# Predictions of a model fitted to DFT for materials that may not exist

[ML-HSE06] dibarium silicate (space group Pnma), substitutional Tb on the Ba site (Tb(Ba)) (remark: further charges may be stable; 4f levels left out): (0/+) CTL above the VBM = 5.67 eV
[ML-HSE06] Pt2MgBaO6 (space group P63/mcm), interstitial H atom (H(i)) (remark: further charges may be stable): (0/+) CTL above the VBM = 2.12 eV
[ML-r2SCAN with HSE06 band edges] MgGeO3 (space group C2/c), Ge vacancy (remark: further charges may be stable): (0/+) CTL above the VBM = 1.15 eV
[ML-r2SCAN+rVV10 with HSE06 band edges] In2AsP (space group R3m), P vacancy (remark: further charges may be stable): (0/+) CTL above the VBM = 0.62 eV